Machine-learning estimates, not calculations

Formula; Method; Remark; Work of separation [J/m²]
Pnma SrCO3(100) on R-3 ZnPtF6(01-12); ML-predicted r2SCAN+rVV10; -; 0.77
P-6m2 NbN(10-11)/C2/m Pt₃Si(10-1) interface; ML-predicted r2SCAN+rVV10; -; 4.18
R3c BiFeO3(11-20) on F-43m SiC(110); ML-predicted r2SCAN+rVV10; -; 3.87
interface between Al(001) and α-MoB-type WB(110); ML-predicted r2SCAN+rVV10; this method has passed no lab check, and failed one on pairs that react; 2.87